Machine-learning estimates, not calculations

estimated r2SCAN+rVV10 run on Immm Ti3B4(001) on Pm-3m TiRu(100) finished: ideal work of separation = 4.46 J m⁻²
estimated r2SCAN+rVV10 run on tetragonal SrGa₄ (112)/cubic NaBr (100) interface (remark: this method failed a lab check: work of separation) finished: ideal work of separation = 0.32 J m⁻²
estimated r2SCAN+rVV10 run on tetragonal W₅Si₃ (101)/cubic FeRh (110) interface finished: ideal work of separation = 3.85 J m⁻²
estimated r2SCAN+rVV10 run on β-K₂SO₄ (100)/tetragonal Cu₂HgGeS₄ (103) interface finished: ideal work of separation = 0.47 J m⁻²
estimated r2SCAN+rVV10 run on fcc Pd (111)/rutile RuO₂ (101) interface finished: ideal work of separation = 2.09 J m⁻²
estimated r2SCAN+rVV10 run on hexagonal Ni₃N (10-11)/MoSi2-type OsAl₂ (101) interface (remark: this method failed a lab check: work of separation) finished: ideal work of separation = 4.82 J m⁻²
estimated r2SCAN+rVV10 run on rhombohedral CuRhO₂ (10-11)/cubic TiPtGe (100) interface finished: ideal work of separation = 3.48 J m⁻²
estimated r2SCAN+rVV10 run on orthorhombic Cu₂GeTe₃ (010)/tetragonal PbClF (001) interface (remark: this method failed a lab check: work of separation) finished: ideal work of separation = 0.22 J m⁻²